# ML estimates for possibly hypothetical materials (not first-principles results)

ML-DFT (PBEsol) gives Pa$_{2}$AlO$_{4}$F$_{2}$ in P-42m, no. 111 a G-modulus of 70 GPa. ML-r2SCAN+rVV10 predicts that CdZrAs$_{2}$ in P-42c, no. 112 has a G-modulus of 20 GPa. ML-DFT (r2SCAN) predicts that Sc3Ti9Al4Zn4 in I-4m2 has a G-modulus of 55 GPa. ML-DFT (r2SCAN) predicts that K$_{3}$TaNb$_{2}$O$_{6}$(BO$_{3}$)$_{2}$ in Cm, no. 8 has a G-modulus of 60 GPa.